{"compound": "monoclinic SrBiO3 (011)/trigonal barium zincate (0001) interface", "method": "ML-r2SCAN+rVV10", "remark": "this method failed a lab check", "separation work [J m⁻²]": 1.8}
{"compound": "YIn contact on silicon (001), with segregated Ge", "method": "ML-r2SCAN with HSE06 band edges", "remark": "this method failed a lab check", "n-type Schottky barrier height [eV]": 0.2}
{"compound": "melt-quenched amorphous Lu26.6Al15.6O46.8N11", "method": "ML-r2SCAN+rVV10", "remark": "a learned potential made the glass", "per-atom formation energy [eV atom⁻¹]": -3.1}
{"compound": "Hf2TiN4", "space_group": "Pbam", "method": "ML-r²SCAN", "remark": "without LO-TO splitting", "highest phonon wavenumber at q = 0 (without LO–TO splitting) [cm^-1]": 731}
{"compound": "CaPd2C2O", "space_group": "P4/nmm", "method": "ML-r²SCAN", "shear modulus μ [GPa]": 51}
{"compound": "amorphous Ge26As27Te40Se7", "method": "ML-r2SCAN+D3", "remark": "a learned potential made the glass", "estimated band gap excluding tail states [eV]": 1.1}
{"compound": "Ca3Y2Mg3Sb4As2", "space_group": "P-1", "system": "Sb on Ca's site", "method": "ML-DD-RSH-CAM", "remark": "further charges may be stable", "ε(+1/0) − Ev [eV]": 0.6}
{"compound": "amorphous ZrxHf1−xO2 (x = 0.6)/germanium gate stack", "method": "ML-r2SCAN with hybrid band edges", "remark": "a learned potential made the glass; this method failed a lab check", "electron tunneling barrier [eV]": 2.3}